Surrogate-model predictions

- I4/mmm Ba2PbO4(001) on Cmcm Sr2Ta2O7(010): ML-estimated r2SCAN+rVV10 work of separation 0.78 J/m^2
- P63/m Nb3Te4(10-10) on Pnma PdSi(011): ML-estimated r2SCAN+rVV10 work of separation 1.51 J/m^2